| Formula | Method | Remark | Effective work function [eV] |
|---|---|---|---|
| Pd3Hf on amorphous Al2O3 with 4.5 O/nm² between them | ML-r²SCAN | a learned potential made the glass; this method failed a lab check | 5.04 |
| crystalline Ni3Ti on HfSiO4, interfacial oxygen 7 nm⁻² | ML-r²SCAN | a learned potential made the glass; this method failed a lab check | 4.97 |
| Re3Rh on Al2O3 | ML-r²SCAN | a learned potential made the glass; this method failed a lab check | 4.45 |
| Zr3Pd on ZrO2 | ML-r²SCAN | a learned potential made the glass; this method failed a lab check | 3.70 |
| SiV on SiO2 | ML-r²SCAN | a learned potential made the glass; this method failed a lab check | 4.33 |
| Be3Tl on ZrO2 | ML-r²SCAN | a learned potential made the glass; this method failed a lab check | 3.64 |
| crystalline ScW on HfSiO4, interfacial oxygen 4.5 nm⁻² | ML-r²SCAN | a learned potential made the glass; this method failed a lab check | 3.82 |
| crystalline HfWN2 on SiO2 | ML-r²SCAN | a learned potential made the glass; this method failed a lab check | 4.56 |
| AuCa on ZrO2 | ML-r²SCAN | a learned potential made the glass; this method failed a lab check | 3.57 |
| crystalline CdN on ZrO2 | ML-r²SCAN | a learned potential made the glass; this method failed a lab check | 4.06 |
| crystalline SbZn on amorphous HfSiO4 | ML-r²SCAN | a learned potential made the glass; this method failed a lab check | 4.46 |
| Ti3Sn on HfO2, interfacial oxygen 2 nm⁻² | ML-r²SCAN | a learned potential made the glass; this method failed a lab check | 3.67 |